{"compound": "Cd2Cl3 (100) surface", "space_group": "No. 14", "system": "from the bulk band edges", "method": "ML-r2SCAN", "ionisation energy [eV]": 6.70}